ML estimates for real and hypothetical materials

With ML-DFT (r2SCAN), we obtain for CCr₃Ga (Cmcm) a 33 component of the elastic stiffness tensor in Voigt notation of 274 GPa.
Calculations on ScZr2Ag6 (R-3m) with ML-DFT (r2SCAN) yield a 33 component of the elastic stiffness tensor in Voigt notation of 151 GPa.